Rough figures, taken from calculations and perturbed at random.

For Tl_Ge at the GaAs/Ge(110) heterointerface (1.46×10¹⁴ cm⁻²), the approximate r²SCAN segregation energy (from the interior of Ge) is about -0.1 eV.
For substitutional P on Ge or Si sites at the Si0.5Ge0.5/Ge(001) interface (1.55×10¹⁴ cm⁻²) (remark: the alloy is an ordered stand-in), the approximate r²SCAN segregation energy (from the interior of Si0.5Ge0.5) is about 0.1 eV.
Within approximate HSE, the segregation energy (from the interior of Ge) for P_Ge at the GaAs/Ge(110) heterointerface (1.46×10¹⁴ cm⁻²) comes to -0.08 eV.
Modelling Cl as an interstitial at the interface of In0.25Ga0.75N on GaN(0001) (2.85×10¹⁴ per cm²) with approximate r²SCAN, one finds that the segregation energy (from the interior of In0.25Ga0.75N) is -0.30 eV.
We consider the Si-for-Al or Si-for-In substitution at the heterointerface of In0.5Al0.5As on (001)-oriented InP (1.43×10¹⁴ cm⁻²), for which the approximate HSE segregation energy (from the interior of In0.5Al0.5As) is -0.24 eV.
Going by approximate r²SCAN, the segregation energy (from the interior of Ge) for substitutional Al on Ge or Si sites at the Si0.5Ge0.5/Ge(001) interface (1.55×10¹⁴ cm⁻²) (remark: the alloy is an ordered stand-in) should be about 0.07 eV.
At the approximate r²SCAN level, the segregation energy (from the interior of Al0.25Ga0.75N) for C replacing N at the interface between Al0.25Ga0.75N and the GaN(0001) substrate (2.85×10¹⁴ cm⁻²) is about -0.39 eV.
The approximate r²SCAN value of the segregation energy (from the interior of GaN) for Al in place of Ga or In at the interface of In0.25Ga0.75N on GaN(0001) (0.71×10¹⁴ per cm²) is about -0.08 eV.
Using approximate HSE, we find that the segregation energy (from the interior of Si) for Pb replacing Ge or Si at the interface between Si0.75Ge0.25 and the Si(001) substrate (1.69×10¹⁴ cm⁻²) (remark: the alloy is an ordered stand-in) is -0.02 eV.
